Estimated by a model fitted to DFT

{"formula": "monoclinic HfO2", "sg": "P2_1/c, no. 14", "case": "Li atom occupying a Hf lattice site paired with the O vacancy (Li_Hf–V_O)", "xc": "estimated HSE", "association energy (energy cost of separating the pair) for (Li_Hf-V_O)′ formed from Li_Hf′′′ + V_O^•• [eV]": 2.6}
{"formula": "4H-SiC", "sg": "P6_3mc, no. 186", "case": "B atom occupying a C lattice site paired with a Zn atom occupying a C lattice site (B_C–Zn_C)", "xc": "ML-HSE", "association energy (energy cost of separating the pair) for (B_C-Zn_C)′′ formed from B_C′ + Zn_C′ [eV]": 0.02}